Properties predicted by machine learning for known or invented materials (not simulated directly).

Calculations on a P-3m1 Co2AlSi2 (01-11)/P6_3/mmc copper scandium oxide (11-20) stack with ML-r²SCAN+rVV10 with HSE06 band edges (remark: this method failed a lab check) yield an n-type SBH of 1.58 eV. With ML-r²SCAN, we obtain for Pd3RhSi2 in Pmc2_1, #26 a bulk modulus K of 195 GPa.